Approximate values from a learned model for possibly hypothetical materials (not first-principles results):

CaVO3·H2O (Pnma), F on O's site by ML-HSE06 (remark: further charges may be stable) -> E(+1/0) - E_VBM 1.7 eV
I4/mmm Ca4P2O(101) on P4mm BaTiO3(100) by ML-r²SCAN+rVV10 with HSE06 band edges -> band offset VBM(Ca₄P₂O) − VBM(BaTiO₃) 2.8 eV
Mo₆YLiSe₈ (P1) by ML-HSE06 -> high-frequency relative permittivity 12
Ru₇Hf₇LaCa₁₀O₄₆ (P3m1) by ML-r²SCAN -> shear modulus G 78 GPa
Pt₅PdNi₄(110) surface (Pmmm) by ML-r²SCAN -> adsorption energy of OOH calculated with the r²SCAN functional 3.4 eV
Na₂Ba₂O₆ (P6₃cm) by ML-r²SCAN -> effective mass of electrons 1.3 m_0
ScPd3 on BeTe(001) by ML-r²SCAN -> interface energy E_int 0.4 J/m²
Sn₂TiAs₈Se₆ (P-42m) by ML-r²SCAN+rVV10 -> predicted E_gap 0.2 eV
RuPO₄ (Cmcm) by ML-HSE06 -> E_form -1.7 eV atom⁻¹
MgSi₃S₂ (R-3m) by ML-r²SCAN -> effective mass (holes) 0.6 m_0
K(110)/MoO₃(100) interface by ML-r²SCAN+rVV10 (remark: this method failed a lab check) -> separation work 1.7 J/m²
amorphous Sb₀.₅₉As₀.₂₁Ge₀.₂ by an ML model of a learned potential -> density 5.6 g/cm^3
largely disordered Ti₃Ni/a-HfSiO₄ gate stack by ML-r²SCAN (remark: a learned potential made the glass; this method failed a lab check) -> effective work function 3.9 eV
Pr₁₃H₁₂O₄ (P2₁) by ML-r²SCAN+rVV10 (remark: 4f levels left out) -> predicted E_gap 0.0 eV
Li3InV2O8 (P1), neutral O vacancy, O-rich by ML-r²SCAN -> ΔEf 4.2 eV
W₃NiNb₃ (Cmcm) by ML-r²SCAN -> ωp 3.9 eV